{"compound": "amorphous Zn₁₄Sb₁₂Se₇₄", "method": "ML-r²SCAN with HSE06's shift", "remark": "a learned potential made the glass; this method failed a lab check", "estimated Tauc gap [eV]": 1.29}
{"compound": "Rb₉Tl₃W₂O₁₂", "space_group": "C2, no. 5", "method": "ML-r²SCAN", "formation energy from the elements [eV per atom]": -1.78}
{"compound": "Sr₂CoTeO₆", "space_group": "Fm3̄m, no. 225", "method": "ML-r²SCAN+U", "effective hole mass [m_e]": 2.38}
{"compound": "RuRh₂Ba", "space_group": "P4/mmm, no. 123", "method": "ML-r²SCAN", "Drude plasma frequency [eV]": 4.98}